{"formula": "Pb2SnO2F2", "sg": "No. 12", "xc": "ML-r2SCAN+rVV10", "hole mass [m_e]": 1.34}
{"formula": "Fm-3m Al(110) on Pa-3 RuS2(100)", "xc": "ML-r2SCAN+rVV10 with HSE06 band edges", "remark": "this method failed a lab check", "electron barrier [eV]": 0.16}
{"formula": "AuIn2 deposited on AlSb(001)", "xc": "ML-DFT (r2SCAN)", "interface energy [J/m²]": 0.53}
{"formula": "Ru6Cu3Sb8", "sg": "P-3m1", "xc": "ML-DFT (r2SCAN)", "bulk modulus [GPa]": 141}
{"formula": "K42Ag10MnTe27", "sg": "No. 5", "xc": "ML-r2SCAN+D4", "shear modulus [GPa]": 8.0}
{"formula": "interface between Ir(111) and YPO4(100) (zircon structure)", "xc": "ML-r2SCAN+rVV10 with HSE06 band edges", "electron barrier [eV]": 4.24}
{"formula": "a-Zr0.76Ta0.2Ge0.04O2.1", "xc": "ML-r2SCAN+rVV10", "remark": "a learned potential made the glass", "formation energy [eV/atom]": -3.45}
{"formula": "ordered TlSe0.5S0.5", "sg": "No. 69", "case": "(011) face", "xc": "ML-DFT (r2SCAN)", "ionization energy [eV]": 4.63}
{"formula": "Zn2SnO4 (zinc orthostannate)", "sg": "No. 65", "case": "substitutional nickel impurity at the tin site", "xc": "ML-hybrid DFT (HSE06)", "remark": "further charges may be stable", "transition level above valence band (0/-1) [eV]": 0.63}
{"formula": "Al0.5Ga0.5As0.875Sb0.125/AlxGa1−xAs (x = 0.9375) on InP(001)", "xc": "ML-HSE06+SOC", "remark": "this method failed a lab check", "electron barrier from the first layer into the second [eV]": -0.09}
{"formula": "K11UIn4I12Cl8", "sg": "No. 4", "xc": "ML-r2SCAN+rVV10", "remark": "without LO-TO splitting", "highest zone-center phonon frequency [cm-1]": 201}
{"formula": "CaPd2PtO6", "sg": "Cmmm", "xc": "ML-DFT (r2SCAN)", "shear modulus [GPa]": 64}
{"formula": "a-Ga14S66Te20", "xc": "an ML model of a learned potential", "density [g/cm³]": 3.42}
{"formula": "single-layer arsenene supported on Ti(10-11)", "xc": "ML-r2SCAN+rVV10 with HSE06 band edges", "remark": "this method failed a lab check", "electron barrier [eV]": 1.26}
{"formula": "a-Ge55Sb11Se34", "xc": "ML-r2SCAN+rVV10", "remark": "a learned potential made the glass", "density [g/cm³]": 5.07}
{"formula": "MgZnAl2Br8", "sg": "R-3", "xc": "ML-r2SCAN+rVV10", "mean electron effective mass [m_e]": 0.50}
{"formula": "CoInSn3", "sg": "C2/m", "xc": "ML-DFT (r2SCAN)", "formation energy [eV/atom]": 0.12}
{"formula": "SrAl2S4 (strontium thioaluminate)", "sg": "No. 66", "case": "for T = 300 K", "xc": "ML-DFT (r2SCAN)", "isotopically pure lattice thermal conductivity [W/(m K)]": 4.3}
{"formula": "ThRh2Ga2", "sg": "No. 36", "case": "neutral thorium monovacancy, Th-rich", "xc": "ML-DFT (r2SCAN)", "formation energy [eV]": 4.46}
{"formula": "C15 SrPt2", "case": "(110) face", "xc": "ML-DFT (r2SCAN)", "work function [eV]": 3.60}
{"formula": "a-Ga12Sb24Se13Te51", "xc": "ML-r2SCAN+D3", "remark": "a learned potential made the glass", "formation energy [eV/atom]": -0.13}
{"formula": "a-S38Se28Si34", "xc": "ML-DFT (r2SCAN)", "remark": "a learned potential made the glass", "static dielectric constant": 5.12}
{"formula": "Hf2WO7", "sg": "No. 129", "case": "(001) face", "xc": "ML-r2SCAN+rVV10", "ionization energy [eV]": 8.01}
{"formula": "interface between Sb(0001) and Ti2N(101) (anti-rutile structure)", "xc": "ML-r2SCAN+rVV10", "remark": "this method failed a lab check", "work of separation [J/m²]": 1.94}
{"formula": "single-layer MoSi2N4 supported on Sb(0001)", "xc": "ML-r2SCAN+rVV10", "unrelaxed work of separation [J/m²]": 0.24}
{"formula": "Na2Ge3P3", "sg": "No. 12", "case": "substitutional indium impurity at the germanium site", "xc": "an ML model of the study of a defect (r2SCAN, against HSE06's band edges)", "remark": "further charges may be stable", "defect's formation energy in mid-gap, under the growth that favours it [eV]": 0.64}
{"formula": "ZnCrO(PO4)", "sg": "No. 15", "case": "(20-1) face", "xc": "ML-DFT (r2SCAN)", "ionization energy [eV]": 5.92}
{"formula": "ordered In0.5Al0.5P", "sg": "No. 115", "case": "substitutional magnesium impurity at the aluminum site", "xc": "ML-DD-RSH-CAM", "remark": "further charges may be stable", "transition level above valence band (+1/0) [eV]": 0.01}
{"formula": "crystalline Nb3AuC4–HfO2 interface, with 2 interfacial O atoms per nm²", "xc": "ML-DFT (r2SCAN)", "remark": "a learned potential made the glass; this method failed a lab check", "effective work function [eV]": 4.35}
{"formula": "R-3 ZnGeO3(0001) on P63/mmc BaAgP(0001)", "xc": "ML-r2SCAN+rVV10 with HSE06 band edges", "valence offset (film less substrate) [eV]": -4.50}
{"formula": "SixHf1−xO2 (x = 0.9)–InAs interface", "xc": "ML-r2SCAN with hybrid band edges", "remark": "a learned potential made the glass; this method failed a lab check", "electron barrier [eV]": 5.11}
{"formula": "Co4PaO5", "sg": "I4/m", "xc": "ML-hybrid DFT (HSE06)", "estimated band gap [eV]": 0.06}